Estimated by a model fitted to DFT

[ML-r²SCAN+rVV10] BiAlO3(11-20)/SrBi2Ta2O9(100) stack: work of separation = 1.4 J/m²
[ML-r²SCAN+rVV10] LaRu2(110)/PrMg2(110) stack: work of separation = 3.3 J/m²
[ML-r²SCAN+rVV10] Zr(0001) on LaAlO3(10−10) (rhombohedral perovskite structure) (remark: this method failed a lab check: a work of adhesion's change between two substrates): work of separation = 2.5 J/m²
[ML-r²SCAN+rVV10] Zn2PN3(100)/FeP2(010) stack: work of separation = 1.3 J/m²
[ML-r²SCAN+rVV10] Cu(100)/Ti8Se3(001) stack: work of separation = 3 J/m²
[ML-r²SCAN+rVV10] Pm-3n Mo3Ge(100) on Pna21 CdP2(010) (remark: this method failed a lab check: work of separation): work of separation = 1.8 J/m²
[ML-r²SCAN+rVV10] Im-3m Mo(100) on Pm-3m Ti3InN(100): work of separation = 4.5 J/m²
[ML-r²SCAN+rVV10] CoPt(100)/bcc W(110) stack: work of separation = 5.6 J/m²
[ML-r²SCAN+rVV10] MoP2(111)/Nb3Se4(10-10) stack: work of separation = 1.5 J/m²
[ML-r²SCAN+rVV10] P213 RuSi(110) on P-43m Cu3NbSe4(110): work of separation = 1.3 J/m²
[ML-r²SCAN+rVV10] P63/mmc Ru(0001) on Pnma TiSi(110): work of separation = 4.2 J/m²
[ML-r²SCAN+rVV10] As(0001)/InGaO3(0001) stack (remark: this method failed a lab check: work of separation): work of separation = 0.4 J/m²
[ML-r²SCAN+rVV10] YAlO3(010) (orthorhombic perovskite structure)/Al(001) interface (remark: this method failed a lab check: a work of adhesion's change between two substrates): work of separation = 2.3 J/m²
[ML-r²SCAN+rVV10] Nb3Se4(10-10)/TiW(100) [bcc (100)] stack: work of separation = 2.2 J/m²
[ML-r²SCAN+rVV10] Pd(100)/Ni3Si(110) stack: work of separation = 4.2 J/m²
[ML-r²SCAN+rVV10] P63/mmc Mg(10-11) on R-3 SbI3(10-11) (remark: this method failed a lab check: work of separation): work of separation = 1 J/m²
[ML-r²SCAN+rVV10] P63mc MgTe(10-10) on I4/mmm Ba2HfS4(101): work of separation = 0.6 J/m²
[ML-r²SCAN+rVV10] Fm-3m Yb(111) on I4/mcm Ni2B(101): work of separation = 3.4 J/m²
[ML-r²SCAN+rVV10] Sc2O2S(0001)/Li3Sb(111) stack: work of separation = 0.7 J/m²
[ML-r²SCAN+rVV10] CdF2(110)/Au2O3(010) stack: work of separation = 1.7 J/m²
[ML-r²SCAN+rVV10] Pt6Si5(001)/CaPtO3(001) stack (remark: this method failed a lab check: work of separation): work of separation = 2.4 J/m²
[ML-r²SCAN+rVV10] LaInO3(100)/TiCoSb(110) stack: work of separation = 2.4 J/m²
[ML-r²SCAN+rVV10] δ-NbN(100)/SrTe(100) stack (remark: this method failed a lab check: work of separation): work of separation = 0.7 J/m²
[ML-r²SCAN+rVV10] Fm-3m TaC(100) on P63/mmc Hf(10-10): work of separation = 4.1 J/m²